Estimates, from a fitted model

For each compound: ML-estimated fundamental gap [electron volts]; ML-estimated melting point [K]; ML-estimated formation energy [eV/atom]; ML-estimated shear modulus μ [gigapascals]; ML-estimated highest zone-centre phonon frequency [cm⁻¹]
Sc₃GaO₆: 5.7, 2343, -3.53, 86, 712
Mn₀.₀₇TePb₀.₉₃: 0.39, 1152, -0.36, 22.6, 44.6
LaAs₀.₄N₀.₆: 0.62, 2009, -1.59, 44.2, 405
BaLi₀.₂Na₀.₈F₃: 9.8, 1205, -3.72, 31.4, 425
Na₀.₀₈Rb₀.₉₂CeS₂: 2.5, 1799, -2.14, 21.0, 270
CsNi₀.₈₂Ge₀.₁₈Br₃: 2.1, 873, -1.30, 8.1, 253
Cu₁.₈₅Zn₀.₆₆Cd₀.₄₄Sn₀.₉Ge₀.₁S₄.₁: 1.5, 1213, -0.56, 27.4, 366
CsTi₁.₀₃W₀.₉₇O₆: 3.2, 1525, -2.65, 49.2, 1003
Cd₃AgAsS₆: 2.1, 1039, -0.45, 16.5, 398
Cd0.93Mg0.07Te: 1.7, 1246, -0.54, 13.6, 216
chalcopyrite CdSb₂Sn: 0.10, 679, -0.05, 18.5, 191
HoBiO₃ (space group No. 62): 2.8, 1732, -2.54, 49.3, 608
Ba₀.₁₇Zn₀.₈₃S: 3.3, 1580, -1.26, 29.8, 364
Zn₀.₉Zr₀.₁O: 3.4, 1922, -2.01, 44.7, 626
In₀.₀₃Ga₀.₉₇N: 3.1, 2198, -0.70, 113, 697
TlCd₃P₂F₃: 1.8, 979, -1.26, 23.0, 396
NaAlGeSe₃: 2.3, 841, -0.86, 12.4, 378
BaSrSi₄O₁₀: 6.9, 1722, -3.30, 41.7, 1152
Nd₀.₀₈La₁.₉₂FeIrO₆: 1.1, 1959, -2.60, 54, 671
Cu₀.₁Ag₀.₉I: 2.7, 715, -0.32, 6.6, 146
Ba₂HfIn₀.₀₅O₃.₉₅: 4.7, 2272, -3.48, 59, 629
Sr₂La₂O₅: 5.0, 2225, -3.41, 49.8, 554
Cu₂CdGeS₃.₈O₀.₂: 2.0, 1223, -0.54, 28.0, 455
Cu₁.₉₅Zn₀.₂₅Hg₀.₇₅Ge₀.₃₇Si₀.₆₄S₄: 1.8, 1231, -0.51, 30.1, 523